Machine-learning estimates, not calculations

{"formula": "low quartz (silica)", "case": "complex formed by S substituting for O and interstitial Fe (S(O)–Feᵢ)", "xc": "ML-estimated HSE06 hybrid DFT", "pair binding energy ((S(O)-Feᵢ)⁺¹ formed from S(O)⁰ + Feᵢ⁺¹, positive means attraction) [eV]": 0.21}